Estimated by a model fitted to DFT

[ML-estimated r2SCAN+rVV10] trigonal HfTe2(0001) on a cubic Rb2TeCl6(111) substrate (remark: this method failed a lab check: work of separation): ideal work of separation = 0.2 J/m2